Machine-learning estimates, not calculations

| Formula | Symmetry | Case | Theory | Result |
|---|---|---|---|---|
| ZrO2 | P21/c | interstitial Cr diffusion, monoclinic, charge +1 | ML-estimated r2SCAN | rate-limiting migration barrier 2.7 eV |
| β-Ga2O3 | C2/m | nearest-neighbor pair of a Li atom at an interstitial site and substitutional Cu on the Ga sublattice | estimated HSE06 | binding energy at E_F = the conduction band's bottom 1.52 eV |